Estimates from a network trained on simulations (not calculations).

ML-r²SCAN run on NbB2 on AlGaN2(000-1) finished: interface energy = 0.1 J/m²
ML-r²SCAN run on RuAl/Si(001) Schottky junction, with H segregation finished: interface energy = 0.3 J/m²
ML-r²SCAN run on TiRu on AlP(110) finished: interface energy = 1.2 J/m²
ML-r²SCAN run on PtBi on ZnO(0001) finished: interface energy = 1.1 J/m²
ML-r²SCAN run on IrSn2/AlGaN2(0001) Schottky junction finished: interface energy = 1.8 J/m²
ML-r²SCAN run on Ti3AlC2/AlP(001) Schottky junction finished: interface energy = -0.4 J/m²
ML-r²SCAN run on CoSn2/AlSb(110) Schottky junction finished: interface energy = 0.6 J/m²
ML-r²SCAN run on Be/c-BN(110) Schottky junction finished: interface energy = 3.2 J/m²